Read every value below as a machine-learned estimate of what the stated method would give, not as a calculation or measurement. Some random noise has been added.

The surrogate r2SCAN result for the dopant segregation energy of molybdenum at an interstitial site at the interface that Si(111) forms with K (bcc) (remark: an idealized interface) is -1.6 eV.
[surrogate r2SCAN] The segregation energy (final minus initial energy as the dopant leaves the semiconductor interior for the best interface site) for an interface between a-Sc₀.₉Al₀.₁O₁.₅ and Si(100) containing substitutional selenium (remark: an idealized interface; a learned potential made the glass) is about -1.2 eV.
In surrogate r2SCAN, the bulk-to-interface transfer energy (dopant energy at the best interface site minus that in the semiconductor) associated with substitutional selenium on the Si site at the Si(111) face beneath a layer of CuGa₂ (remark: an idealized interface) is about -2.07 eV.
Surrogate r2SCAN puts the interface segregation energy (referenced to the dopant inside the semiconductor, negative if the best interface site attracts it) for carbon on a host lattice site located at the Si(100)/NiGe boundary (remark: an idealized interface) at -1.2 eV.
